According to ML-r²SCAN+rVV10, TlCuAl<sub>2</sub>Te<sub>4</sub> in No. 82 has a Tr(κ<sub>L</sub>)/3 of the isotopically pure material at room temperature (BTE, r2SCAN functional) of 1.25 W/(m K).

At the ML-DFT (r2SCAN) level, Cd<sub>2</sub>PaPuO<sub>8</sub> in No. 62 shows a Tr(κ<sub>L</sub>)/3 of the isotopically pure material at room temperature (BTE, r2SCAN functional) of 2.06 W/(m K).

According to ML-DFT (r2SCAN), CaGe2S6 in R-3m (at 300 K) has a κ<sub>L</sub> (isotopically pure) of 4.0 W/(m K).

At the ML-DFT (r2SCAN) level, LiZn<sub>2</sub>GaSe<sub>4</sub> in No. 6 (temperature: 300 K) shows a κ<sub>L</sub> (isotopically pure) of 7.1 W/(m K).

At the ML-DFT (r2SCAN) level, Rb<sub>7</sub>TlCu<sub>8</sub>Sn<sub>4</sub>Te<sub>16</sub> in No. 51 shows a Tr(κ<sub>L</sub>)/3 of the isotopically pure material at room temperature (BTE, r2SCAN functional) of 0.295 W/(m K).

At the ML-DFT (r2SCAN) level, CaZrTeO6 in P312 shows a Tr(κ<sub>L</sub>)/3 of the isotopically pure material at room temperature (BTE, r2SCAN functional) of 6.0 W/(m K).

According to ML-DFT (r2SCAN), Rb<sub>2</sub>Cu<sub>2</sub>ZrS<sub>4</sub> in No. 127 (temperature: 300 K) has a κ<sub>L</sub> (isotopically pure) of 1.10 W/(m K).

At the ML-DFT (r2SCAN) level, Rb<sub>2</sub>GaScO<sub>4</sub> in No. 61 (temperature: 300) shows a Tr(κ<sub>L</sub>)/3 of the isotopically pure material at room temperature (BTE, r2SCAN functional) of 1.17 W/(m K).

At the ML-r²SCAN+rVV10 level, LaP3N6 in Pa-3 shows a Tr(κ<sub>L</sub>)/3 of the isotopically pure material at room temperature (BTE, r2SCAN functional) of 9.6 W/(m K).

According to ML-r²SCAN+D4, Ga3BC2S3 in P1 (temperature: 300) has a Tr(κ<sub>L</sub>)/3 of the isotopically pure material at room temperature (BTE, r2SCAN functional) of 30.8 W/(m K).

According to ML-r²SCAN+U, Zn2CrSbO6 in P21/m (at 300 K) has a κ<sub>L</sub> (isotopically pure) of 5.1 W/(m K).

According to ML-r²SCAN+rVV10, Be<sub>2</sub>PoTe in No. 156 (temperature: 300 K) has a κ<sub>L</sub> (isotopically pure) of 50 W/(m K).

At the ML-DFT (r2SCAN) level, BaZn2F6 in P-31m shows a Tr(κ<sub>L</sub>)/3 of the isotopically pure material at room temperature (BTE, r2SCAN functional) of 2.33 W/(m K).

According to ML-r²SCAN+rVV10, GaFeGeS<sub>4</sub> in No. 85 has a Tr(κ<sub>L</sub>)/3 of the isotopically pure material at room temperature (BTE, r2SCAN functional) of 5.0 W/(m K).

According to ML-r²SCAN+rVV10, Cd<sub>4</sub>PoTe<sub>3</sub> in No. 36 (temperature: 300) has a Tr(κ<sub>L</sub>)/3 of the isotopically pure material at room temperature (BTE, r2SCAN functional) of 2.07 W/(m K).

According to ML-r²SCAN+rVV10, Cu<sub>2</sub>MgGeO<sub>4</sub> in No. 31 has a Tr(κ<sub>L</sub>)/3 of the isotopically pure material at room temperature (BTE, r2SCAN functional) of 4.7 W/(m K).

According to ML-DFT (r2SCAN), GaSbO<sub>3</sub> in No. 14 has a Tr(κ<sub>L</sub>)/3 of the isotopically pure material at room temperature (BTE, r2SCAN functional) of 4.1 W/(m K).

At the ML-DFT (r2SCAN) level, Na3Sm3AlFe3S11 in Cm shows a Tr(κ<sub>L</sub>)/3 of the isotopically pure material at room temperature (BTE, r2SCAN functional) of 0.82 W/(m K).

According to ML-DFT (r2SCAN), LiScZrS<sub>4</sub> in No. 74 (temperature: 300 K) has a κ<sub>L</sub> (isotopically pure) of 5.3 W/(m K).

According to ML-DFT (r2SCAN), SrLuScTe<sub>4</sub> in No. 10 has a Tr(κ<sub>L</sub>)/3 of the isotopically pure material at room temperature (BTE, r2SCAN functional) of 2.80 W/(m K).

According to ML-DFT (r2SCAN), PtSi<sub>3</sub>P<sub>2</sub> in No. 1 (temperature: 300 K) has a κ<sub>L</sub> (isotopically pure) of 30.1 W/(m K).

According to ML-r²SCAN+rVV10, Be<sub>2</sub>TeSe in No. 115 (temperature: 300 K) has a κ<sub>L</sub> (isotopically pure) of 77 W/(m K).

According to ML-r²SCAN+rVV10, CdTe in No. 223 (temperature: 300 K) has a κ<sub>L</sub> (isotopically pure) of 1.13 W/(m K).

According to ML-r²SCAN+rVV10, Mg<sub>2</sub>AuInSe<sub>4</sub> in No. 12 has a Tr(κ<sub>L</sub>)/3 of the isotopically pure material at room temperature (BTE, r2SCAN functional) of 1.80 W/(m K).

At the ML-DFT (r2SCAN) level, Sr<sub>7</sub>GeTa<sub>32</sub>O<sub>88</sub> in No. 149 (temperature: 300 K) shows a κ<sub>L</sub> (isotopically pure) of 1.81 W/(m K).

At the ML-r²SCAN+U level, YGeSbO<sub>6</sub> in No. 102 (temperature: 300 K) shows a κ<sub>L</sub> (isotopically pure) of 10.9 W/(m K).

According to ML-DFT (r2SCAN), NdMgPO in No. 166 (temperature: 300 K) has a κ<sub>L</sub> (isotopically pure) of 9.2 W/(m K).

At the ML-r²SCAN+rVV10 level, Hg2InPSe2 in Cmc2_1, No. 36 (temperature: 300) shows a Tr(κ<sub>L</sub>)/3 of the isotopically pure material at room temperature (BTE, r2SCAN functional) of 0.48 W/(m K).

At the ML-r²SCAN+rVV10 level, Ca<sub>2</sub>MgPAs in No. 36 (temperature: 300 K) shows a κ<sub>L</sub> (isotopically pure) of 3.7 W/(m K).

According to ML-r²SCAN+rVV10, Cs<sub>2</sub>La<sub>2</sub>HfSe<sub>6</sub> in No. 12 (temperature: 300) has a Tr(κ<sub>L</sub>)/3 of the isotopically pure material at room temperature (BTE, r2SCAN functional) of 1.18 W/(m K).

At the ML-r²SCAN+rVV10 level, Na2HfS3 in C2/m shows a Tr(κ<sub>L</sub>)/3 of the isotopically pure material at room temperature (BTE, r2SCAN functional) of 2.56 W/(m K).

At the ML-DFT (r2SCAN) level, KNa<sub>2</sub>VO<sub>4</sub> in No. 121 shows a Tr(κ<sub>L</sub>)/3 of the isotopically pure material at room temperature (BTE, r2SCAN functional) of 2.29 W/(m K).